At the ML-r2SCAN+rVV10 level, hexagonal Al₃CdTe₄ (No. 186) shows a max. phonon frequency of 389 cm-1. According to ML-r2SCAN, tetragonal CaTa₃Cu₆Ge₈Au₆ (No. 139) has a max. phonon frequency of 265 cm-1. At the ML-r2SCAN+rVV10 level, Mg2In2Se5 (P-3m1) shows a max. phonon frequency of 315 cm-1. According to ML-r2SCAN+rVV10, K2S (Fm-3m) has a max. phonon frequency of 234 cm-1. According to ML-r2SCAN, hexagonal Al₈Re₄Ta (No. 191) has a max. phonon frequency of 454 cm-1. According to ML-r2SCAN, triclinic FeCr₃TiBa₃O₁₁ (No. 2) has a max. phonon frequency of 751 cm-1. According to ML-r2SCAN, Ru2PdH2 (I4/mmm) has a max. phonon frequency of 1341 cm-1. At the ML-r2SCAN level, orthorhombic Mg₂BaO₃ (No. 71) shows a max. phonon frequency of 662 cm-1.